Formula	Symmetry	Functional	Result
RhNi2GaAl2Sc2	R-3m	ML-r²SCAN	second-order elastic constant C12 98 GPa
CuZn3Sr2Si4	P-4m2	ML-r²SCAN	second-order elastic constant C13 51 GPa
BaMnCoP2	I-4m2	ML-r²SCAN	unsigned degree of spin polarisation at EF 55.3 %
C10H16N4O2	P-1	ML-r2SCAN+rVV10	second-order elastic constant C33 28 GPa